Estimates for ideal, clean interfaces

| Compound | Functional | Remark | Work of separation [J m-2] |
|---|---|---|---|
| monoclinic Ga2Se3(010)/monoclinic Cu2GeSe3(010) junction | ML-predicted r²SCAN+rVV10 | - | 1.03 |
| Os(0001) deposited on Al-terminated Ti2AlC(0001) (211 MAX type) | ML-predicted r²SCAN+rVV10 | this method has passed no lab check, and failed one on pairs that react | 4.46 |
| tetragonal CuGaS2(110)/cubic InAs(110) junction | ML-predicted r²SCAN+rVV10 | - | 0.5 |
| hexagonal TaB2(10-11)/orthorhombic SrRuO3(010) junction | ML-predicted r²SCAN+rVV10 | - | 2.99 |
| P63/mcm Mn5Ge3(10-10) on Pm-3n Nb3Pt(110) | ML-predicted r²SCAN+rVV10 | - | 4.07 |
| orthorhombic Cu3Ge(001)/cubic GaP(100) junction | ML-predicted r²SCAN+rVV10 | this method failed a lab check: work of separation | 1.56 |
| fcc Pt(111)/orthorhombic ZnSb(010) junction | ML-predicted r²SCAN+rVV10 | this method failed a lab check: work of separation | 2.64 |
| Al(001) deposited on Pd2Si(0001) (Fe2P type) | ML-predicted r²SCAN+rVV10 | this method has passed no lab check, and failed one on pairs that react | 3.1 |
| rhombohedral LiTaO3(11-20)/orthorhombic CaCl2(100) junction | ML-predicted r²SCAN+rVV10 | - | 0.95 |
| tetragonal BaTiO3(110)/orthorhombic CaNb2O4(100) junction | ML-predicted r²SCAN+rVV10 | - | 1.14 |
| tetragonal Fe2B(101)/rhombohedral RbDyS2(10-11) junction | ML-predicted r²SCAN+rVV10 | this method failed a lab check: work of separation | 1.09 |
| tetragonal V5Si3(110)/B2 TbMg(111) junction | ML-predicted r²SCAN+rVV10 | - | 2.89 |
| cubic Mo3Ga(100)/cubic Nb3Pt(110) junction | ML-predicted r²SCAN+rVV10 | - | 4.93 |
| fcc Pd(100)/cubic GaAs(111)B junction | ML-predicted r²SCAN+rVV10 | this method failed a lab check: work of separation | 2.79 |
| tetragonal SnF4(001)/orthorhombic PdSe2(001) junction | ML-predicted r²SCAN+rVV10 | - | 0.26 |
| cubic Pd3Sn(100)/cubic SrTl(100) junction | ML-predicted r²SCAN+rVV10 | - | 3.02 |
| Ni(111) deposited on LaB6(111) (calcium hexaboride type) | ML-predicted r²SCAN+rVV10 | this method has passed no lab check, and failed one on pairs that react | 2.87 |
| tetragonal Sr2Nb5O9(001)/β′-NbRu(110) junction | ML-predicted r²SCAN+rVV10 | - | 2.58 |
| cubic LuRh2(111)/hexagonal NbSe2(0001) junction | ML-predicted r²SCAN+rVV10 | - | 2.41 |
| hexagonal Mg(10-10)/hexagonal K3Sb(0001) junction | ML-predicted r²SCAN+rVV10 | this method failed a lab check: work of separation | 0.61 |
| tetragonal MoSi2(110)/orthorhombic In4Se3(100) junction | ML-predicted r²SCAN+rVV10 | this method failed a lab check: work of separation | 1.38 |
| cubic ZrN(100)/tetragonal Zr9S2(001) junction | ML-predicted r²SCAN+rVV10 | - | 2.65 |
| rhombohedral Al6Ge5(10-11)/hexagonal K3As(0001) junction | ML-predicted r²SCAN+rVV10 | - | 1.03 |
| hexagonal ZrB2(0001)/B2 HoMg(100) junction | ML-predicted r²SCAN+rVV10 | - | 4.14 |
| cubic YH2(111)/bcc Nb(111) junction | ML-predicted r²SCAN+rVV10 | - | 2.02 |
| Fm-3m ScAs(100) on P63/mmc MoS2(0001) | ML-predicted r²SCAN+rVV10 | this method failed a lab check: work of separation | 0.38 |
| Cd(0001) deposited on Mg-terminated MgB2(0001) (aluminium diboride type) | ML-predicted r²SCAN+rVV10 | this method has passed no lab check, and failed one on pairs that react | 1.47 |
| cubic HfRu(100)/orthorhombic ScSi(111) junction | ML-predicted r²SCAN+rVV10 | - | 4.24 |
| tetragonal MoO2(100)/hexagonal CaAgAs(10-10) junction | ML-predicted r²SCAN+rVV10 | this method failed a lab check: work of separation | 1.21 |
| rock-salt ThP(100)/hexagonal Hf(10-10) junction | ML-predicted r²SCAN+rVV10 | - | 2.48 |
| Ti(0001) deposited on LiCl(110) (rock salt type) | ML-predicted r²SCAN+rVV10 | this method failed a lab check: a work of adhesion's change between two substrates | 0.95 |
| orthorhombic PtSi(100)/tetragonal TiAl(001) junction | ML-predicted r²SCAN+rVV10 | - | 4.39 |